Estimated by a model fitted to DFT

Within ML-r2SCAN, Ru migration by the interstitial mechanism in GaN [P63mc] (wurtzite, charge +3) is found to have a migration barrier of 1.97 eV.
Within ML-predicted HSE06, Cl at a site normally held by C next to B at a site normally held by C in 3C-SiC is found to have an association energy for B_C(-1) + Cl_C(+1) → B_C–Cl_C(0) of 0.81 eV.
Within ML-estimated HSE06, a defect pair of a substitutional F impurity at the O site and vanadium in an interstitial position in α-alumina is found to have an E_bind (positive = bound) for F_O⁻ + vanadiumᵢ⁻ -> (F_O-vanadiumᵢ)²⁻ of 2 eV.
A Ba_Hf substitution next to Ti replacing a Zr atom in HfZrO4 [Pc] (an ordered alloy) was studied in estimated HSE06 (remark: shallow levels aren't counted), where its transition level above valence band (-3/-4) equals 5.5 eV.
Within estimated HSE06, a single Li interstitial in the first coordination shell of W at a site normally held by Ga in monoclinic Ga2O3 is found to have a binding energy of the +2 complex of -0.35 eV.
A single Ta atom replacing Al immediately neighbouring one S atom in place of a host N atom in wurtzite AlN [P63mc] was studied in ML-predicted HSE06, where its binding energy at E_F = the conduction band's bottom equals 1.56 eV.
Within ML-predicted HSE06, Te in place of one O atom next to a Ni_i interstitial in HfO2 [Pca21] (remark: shallow levels aren't counted) is found to have an energy of the -2/-4 transition below the conduction band bottom of 0.22 eV.
Within estimated HSE06, the Al_Si-Zn_Si complex in low quartz (SiO2) is found to have a binding energy of the -2 complex of -0.3 eV.
The B_Ga-H_i pair in 3C-GaP was studied in ML-HSE06 (remark: shallow levels aren't counted), where its ε(+1/-1) − E_V equals 1.21 eV.
One Fe atom in an interstitial position with a single Fe interstitial as its nearest neighbour in cubic BN was studied in estimated HSE06, where its reaction energy gain for Fe_i(+1) + Fe_i(+2) → Fe_i–Fe_i(+3) equals -0.91 eV.
The 1NN complex of a single N atom replacing O with one Fe atom in place of a host Hf atom in HfSiO4 [I41/amd] was studied in surrogate HSE06 (remark: shallow levels aren't counted), where its energy of the -1/-2 transition above the valence band top equals 3.45 eV.
Substitutional Ag on the Si site directly beside Y on the Si sublattice in Si-I was studied in surrogate HSE06, where its defect-pair binding energy for Ag_Si(0) + Y_Si(+1) → Ag_Si–Y_Si(+1) equals 1.85 eV.